Mg$_{2}$Sr$_{3}$Li$_{2}$P$_{4}$ (P$\bar{3}$m1) by ML-r²SCAN+rVV10 shifted to the HSE06 gap → direct absorption edge (α = 10 μm⁻¹) 3.0 eV